* Rh3ZnGa2 [P4/mmm]: ML-DFT (r2SCAN) interband ε2 (3 eV) 12.9
* Sn2ZrO6 [P21/c]: ML-DFT (r2SCAN) hole density of states mass 4.7 m_e
* VAsO4F [Cm]: ML-hybrid DFT (HSE06) refractive index 1.94
* ordered NiSi0.5Ge0.5 [Pm-3m]: ML-DFT (r2SCAN) reflectance (650 nm) 63.8 %